Machine-learning estimates for real and hypothetical materials:

When a GaInPt(110) slab [F4̄3m, No. 216] is calculated with ML-RPBE, the CO adsorption energy using the revised PBE functional of Hammer, Hansen and Nørskov is -0.7 eV.
When ML gallium(II) sulfide on a hafnium nitride (100) electrode is calculated with ML-r²SCAN+rVV10 with HSE06 band edges (remark: this method failed a lab check), the n-type barrier height is 0.6 eV.
We ran ML-r²SCAN with HSE06 band edges on the scandium diboride/β-Ga₂O₃(2̄01) interface (remark: this method failed a lab check) and found that its n-type barrier height is -0.3 eV.
We ran ML-r2SCAN meta-GGA on Er5GeS5 [Aea2] and found that its modulus of rigidity is 52 GPa.